Approximate values from a learned model for possibly hypothetical materials (not first-principles results).

At the ML-r²SCAN level, PdCuAl2 (space group Fm-3m) shows an estimated band gap of 0.00 eV.
At the ML-r²SCAN level, Nb8GaGe7As8 (space group Cm) shows an estimated band gap of 0.00 eV.
According to ML-r²SCAN, Ac3Pd2 (space group P4/mbm, tetragonal) has an estimated band gap of 0.00 eV.
At the ML-r²SCAN level, Mg6Cr3Si6Rh9Au2 (space group P4/mmm) shows an estimated band gap of 0.00 eV.
According to ML-r2SCAN+rVV10, U6BiP2H2Br4 (space group P-3m1, trigonal) has an estimated band gap of 0.00 eV.
At the ML-r²SCAN level, Mo3Mn2GaN (space group Fd-3m, cubic) shows an estimated band gap of 0.00 eV.
At the ML-r2SCAN+rVV10 level, ordered BaAl1.5Ga1.5Te2Pd (space group Pm, monoclinic) shows an estimated band gap of 0.00 eV.
According to ML-r²SCAN, La2NiPt3In2 (space group P3m1, trigonal) has an estimated band gap of 0.00 eV.